Machine-learning estimates, not calculations

CaCu5-type ThIr5 (0001) on top of hexagonal MoTe2 (0001) by ML-predicted r2SCAN+rVV10 (remark: this method failed a lab check: work of separation) → work of separation 1.86 J m-2